Estimates, from a fitted model

compound | ML-estimated forbidden gap [eV]
Ca<sub>10</sub>Ge<sub>16</sub>(Ga<sub>2</sub>O<sub>17</sub>)<sub>3</sub> 4.99
Sr<sub>3</sub>Zr<sub>3</sub>Co<sub>3</sub>Si<sub>3</sub>O<sub>19</sub> 3.05
GdCu<sub>0.08</sub>B<sub>0.92</sub>Sb<sub>2</sub>O<sub>8</sub> 3.12
ordered Cs<sub>0.5</sub>Rb<sub>0.5</sub>LaS<sub>2</sub> 3.74
HfS1.8Se0.2 1.64
BiPb<sub>6</sub>BrO<sub>7</sub> 2.45
ZnAlPTe 2.24
Zn0.03Cd0.97S 2.45